Estimates, from a fitted model

For each compound: ML-estimated E_g [electron volts]; ML-estimated Debye temperature Θ_D [K]
Cs2SiB4O9 (P21, #4) | 6.92, 390
As3Ge3Ru | 0.90, 350
Zn2SnS4 | 2.59, 280
ZnMo0.6W0.4O4 | 3.47, 350
V3PrCa2.5Sr0.5O12 | 3.17, 420
Al2InO12P3 (P63/m, #176) | 5.79, 490
Eu3Fe8O15 | 1.05, 430
Mg0.92Ga1.88Fe0.12O4 | 4.28, 620
Li2Cd3Si2S8 | 3.48, 280
La2Dy6Hf2S3O13 | 3.17, 360
K3AgSi3Se8 | 2.46, 180
Ba3In0.25Fe0.75S4Cl (I4/mcm, #140) | 1.72, 230
Na1.56Ni0.94Ti7.06S16 | 0.46, 330
Ag0.36Li0.64AsPbS3 | 1.75, 200
LaMn0.88Ni0.12Cl3 | 2.69, 230
Tl2AlGaTe4 | 1.13, 150
Bi2Te2.22S0.78 (R3m, #160) | 0.18, 170
Rb2Ga4Hg3Te2S12 | 2.52, 190
Ga0.1Al0.9As | 2.25, 380
ZnSe0.95O0.05 | 2.49, 270
Zr2Al2O7 | 5.39, 720
Sr0.25Ba0.75RuO3 | 0.23, 370
NdAgCl4O12 (Cc, #9) | 3.89, 230
CsEr1.94Ho0.06AsS7 | 2.44, 220
Rb2Gd4Ag4S9 (C2/m, #12) | 2.22, 220
HgH5CCl3O2 (Pm-3m, #221) | 4.12, 170
DyCd4B3O10 | 3.72, 370
Gd4Ge3S4.8Se1.2O6 | 2.97, 300
Cs3Ta2AsSe11 | 1.48, 140
BiAg(WO4)2 | 2.93, 290
BeSnAs2 | 1.20, 350
Cs0.96Rb0.04NiI3 | 1.48, 110